Task: estimate the ML-r²SCAN+rVV10 result for CsYZn$_2$Te$_4$(001) (space group C2/m, no. 12).
Answer: IP 2.89 eV

Task: estimate the ML-DFT (r2SCAN) result for FeBO$_3$(11$\bar{2}$3) (space group R$\bar{3}$, no. 148).
Answer: IP 6.68 eV

Task: estimate the ML-DFT (r2SCAN) result for YScGe$_2$O$_7$(110) (space group C2, no. 5).
Answer: IP 7.18 eV

Q: What does ML-DFT (r2SCAN) give for the (0001) face of trigonal AlInO6W (space group P-31c, no. 163)?
A: The IP is 7.56 eV.

Q: What does ML-DFT (r2SCAN) give for the (100) surface of SrLi8Sn3O9 (space group Fm-3m)?
A: The IP is 4.17 eV.

Task: estimate the ML-r²SCAN+U result for MgNi$_4$O$_5$(01$\bar{1}$8) (space group R$\bar{3}$m, no. 166).
Answer: IP 5.01 eV

Task: estimate the ML-r²SCAN+rVV10 result for CeEr$_3$S$_6$(10$\bar{1}$) (space group P2$_1$/m, no. 11) (remark: 4f levels left out).
Answer: IP 4.63 eV

Q: What does ML-DFT (r2SCAN) give for Mg$_3$SSe$_2$(131) (space group C2/c, no. 15)?
A: The IP is 5.55 eV.

Q: What does ML-DFT (r2SCAN) give for SrSb$_2$Te$_4$(100) (space group I$\bar{4}$2d, no. 122)?
A: The IP is 4.92 eV.

Task: estimate the ML-r²SCAN+U result for AlCrO$_3$(20$\bar{1}$) (space group C2/c, no. 15).
Answer: IP 6.06 eV

Task: estimate the ML-r²SCAN+rVV10 result for K$_3$H$_9$Se$_2$S$_4$(20$\bar{1}$) (space group Cc, no. 9).
Answer: IP 4.91 eV

Q: What does ML-DFT (r2SCAN) give for Li$_7$Y$_2$Mg$_7$Ta$_7$IrO$_{33}$(11$\bar{1}$) (space group P$\bar{1}$, no. 2)?
A: The IP is 4.79 eV.

Task: estimate the ML-DFT (r2SCAN) result for Be$_6$Bi$_2$Se$_9$(2$\bar{1}$$\bar{1}$2) (space group P$\bar{3}$1m, no. 162).
Answer: IP 5.69 eV

Q: What does ML-DFT (r2SCAN) give for the (01-18) surface of RbAgY2Se4 (space group R-3m)?
A: The IP is 4.92 eV.

Q: What does ML-r²SCAN+rVV10 give for the (11-20) surface of Ba6N2Te3 (space group R-3c)?
A: The IP is 3.68 eV.

Task: estimate the ML-DFT (r2SCAN) result for the (10-1) surface of C14H9IN4O2 (space group P21).
Answer: IP 5.58 eV

Task: estimate the ML-DFT (r2SCAN) result for La$_3$TiO$_5$N(010) (space group Cmc2$_1$, no. 36).
Answer: IP 4.69 eV

Q: What does ML-r²SCAN+rVV10 give for Rb$_2$BeSnTe$_4$(100) (space group I$\bar{4}$2m, no. 121)?
A: The IP is 5.31 eV.

Q: What does ML-r²SCAN+rVV10 give for the (100) surface of Sr3ZnO4 (space group P-43m)?
A: The IP is 3.48 eV.

Task: estimate the ML-DFT (r2SCAN) result for Ba$_3$CdS$_4$(021) (space group Cmmm, no. 65).
Answer: IP 4.48 eV

Task: estimate the ML-DFT (r2SCAN) result for Bi$_3$YO$_6$(3$\bar{1}$$\bar{2}$1) (space group R$\bar{3}$, no. 148).
Answer: IP 4.68 eV

Q: What does ML-DFT (r2SCAN) give for ZnGa$_4$SiAs$_6$(110) (space group I$\bar{4}$2d, no. 122)?
A: The IP is 5.26 eV.

Task: estimate the ML-DFT (r2SCAN) result for TiSnO$_3$(110) (space group I4/m, no. 87).
Answer: IP 5.38 eV

Task: estimate the ML-r²SCAN+rVV10 result for SnO(111) (space group F$\bar{4}$3m, no. 216).
Answer: IP 4.95 eV